According to ML-r²SCAN+rVV10, CuTlPaBr6 (P-31c) has an energy of formation of -1.20 eV per atom.
According to an ML model of the study of adsorption in HSE06 (starting from r²SCAN's structures), the (111) surface of MnNi22Au6 (Fm-3m) has an adsorption energy of OH by HSE06 of -0.07 eV.
At the ML-r²SCAN+rVV10 level, CaMg₂Bi₂(0001) on TaSb₂(101̄) (remark: this method failed a lab check) shows a work of separation of 0.70 J/m².
At the ML-DFT-r2SCAN level, Ag₂AsS₄ (P4̄2m) shows an energy of formation of -0.03 eV per atom.
According to ML-DFT-r2SCAN, Ca₆N₃I₂Br (P3̄m1) has an electronic permittivity by r2SCAN of 4.92.
At the ML-DFT-r2SCAN level, Er3Ru2Sn3 (Cmcm) (remark: 4f levels left out) shows a predicted band gap of 0.00 eV.
According to ML-DFT-r2SCAN, Y2O2(TiO3) (Pn-3m) has a mean electron mass of 1.35 electron masses.
According to ML-DFT-r2SCAN, LaYO3 (P21/m) has a mean lattice thermal conductivity with one isotope of each element at 300 K by the Boltzmann equation in r2SCAN of 6.9 W/(m K).
At the ML-r²SCAN+rVV10 level, the (110) surface of In2GeSe (I-42d) shows an ionization potential of 4.97 eV.
At the ML-DFT-r2SCAN level, amorphous Fe83B10Ta7 (remark: a learned potential made the glass) shows a formation energy of 0.09 eV/atom.
At the ML-DFT-r2SCAN level, a dilute solid solution of gallium in rhodium shows a heat of solution from its element of -1.23 eV.
At the ML model of a dielectric-dependent hybrid with spin–orbit coupling level, the Ca₀.₅Sr₀.₅SnO₃/NaTaO₃ heterojunction, strained to KNbO₃ (001) (remark: this method failed a lab check) shows a hole barrier from the first layer into the second of -0.52 eV.
At the ML-r²SCAN+rVV10 level, a (101̄)-oriented RuIrO₅ surface (P2₁) shows a work function of 6.76 eV.
At the ML-DFT-r2SCAN level, Al and S on each other's sites in Y5AlS4 (I4/m) (charge: 0) shows an energy to exchange two nearby atoms of 2.57 eV.
According to ML-DFT-HSE06, Mg₁₁Co₆Ti₆O₃₂ (C2/m) has an energy of formation of -2.56 eV per atom.
According to ML-DFT-r2SCAN, Sr3UEr2As6 (C2/m) has an energy of formation of -1.46 eV per atom.
According to ML-DFT-HSE06, C₃H₈ClNO₄ (P2₁/c) has a predicted band gap of 7.28 eV.
At the ML-DFT-r2SCAN level, Sc₀.₄₁Ti₀.₄Al₀.₁₉O₀.₆₈N₀.₆₈ glass (remark: a learned potential made the glass) shows a static dielectric constant of 25.0.
According to ML-GW (G0W0 from r²SCAN), NaMg₂AlS₄ (I4̄2m) has a predicted band gap of 5.52 eV.
At the ML-DFT-r2SCAN level, a (010)-oriented Si₂MnAg₃ surface (Immm) shows a work function of 4.46 eV.
According to ML-DFT-r2SCAN, Ca₃OsO₆ (P2₁/c) has a mean electron mass of 4.4 electron masses.
According to ML-HSEsol, Pb₇MgGe₈Te₁₆ (Cm) has a predicted band gap of 0.72 eV.
According to ML-DFT-PBEsol, Ag₉Zn₂Ga (P4/mmm) has a shear modulus of 27.4 GPa.
According to ML-r²SCAN+rVV10, CdCa₁₅Se₁₆ (Im3̄m) has a bulk modulus of 54 GPa.
At the ML model of a dielectric-dependent hybrid with spin–orbit coupling level, the β-AlGa₀.₇₅In₀.₂₅O₃/β-Al₀.₅In₀.₂₅Ga₁.₂₅O₃ heterojunction, strained to β-Lu₂O₃ (010) (remark: this method failed a lab check) shows an electron barrier from the first layer into the second of -0.33 eV.
At the ML-DFT-r2SCAN level, AgMgAlTe₃ (I4̄2d) (temperature: 300) shows a mean lattice thermal conductivity with one isotope of each element at 300 K by the Boltzmann equation in r2SCAN of 2.05 W/(m K).
According to ML-r²SCAN+rVV10, the (100) surface of Ru2GaAl (Fm-3m) has a surface energy of 2.86 J/m².
According to ML-r²SCAN with hybrid band edges, amorphous GeO/GaAs (remark: a learned potential made the glass; this method failed a lab check) has an electron barrier of 1.35 eV.
At the ML-DFT-HSE06 level, the point defect Baᵢ in Ba₃SrSi₂ (Ibam) (remark: further charges may be stable) shows a transition level above valence band (+1/0) of 0.31 eV.
At the ML-DFT-HSE06 level, CsTa₂Sb₃O₁₃ (R3m) shows a predicted band gap of 4.37 eV.
According to ML-r²SCAN+rVV10 with HSE06 band edges, the Sr₃V₂O₈(0001)/Bi₂Te₂S(0001) interface has a valence offset (film less substrate) of -0.60 eV.
At the ML-HSE06 with spin–orbit coupling level, the AlP₀.₀₆₂₅As₀.₉₃₇₅/AlSb₀.₀₆₂₅As₀.₉₃₇₅ heterojunction, strained to InP (110) (remark: this method failed a lab check) shows a hole barrier from the first layer into the second of -0.11 eV.